{"formula": "Fe3Ga2Si3", "sg": "P-1", "case": "pair of Ga_Si and Si_Ga antisite defects, charge: 0", "xc": "ML-r2SCAN", "formation energy of a close antisite pair [eV]": 0.2}
{"formula": "Zr2S", "sg": "P63/mmc", "case": "pair of Zr_S and S_Zr antisite defects, charge: 0", "xc": "ML-r2SCAN", "formation energy of a close antisite pair [eV]": 6.9}